Estimates, from a fitted model

For each compound: ML-estimated static dielectric constant; ML-estimated formation enthalpy [eV/atom]; ML-estimated total thermal conductivity [W/(m K)]; ML-estimated linear thermal expansion coefficient [ppm/K]; ML-estimated mean atomic volume [Å³]
Ba2La0.036Sc0.25NbIn0.75O6.05 (Fm-3m, #225) | 36.4 -3.07 2.56 8.4 14.2
CsPrNb2O7 | 69 -3.06 1.12 11.2 15.2
BaGe0.35Hf0.65O3 | 22.8 -3.34 3.86 7.8 13.9
GdCr3Ga4O12 | 15.7 -2.51 3.98 7.3 10.2
Cu2RuO4 (Fd-3m, #227) | 13.9 -0.93 4.68 8.0 10.6
AgNbS3 | 35.2 -0.77 1.14 12.7 18.6
Tb2Cd5F15 | 9.9 -3.06 1.65 17.5 13.2
Ca4Ga3AsO10 | 11.1 -2.68 2.02 8.4 14.0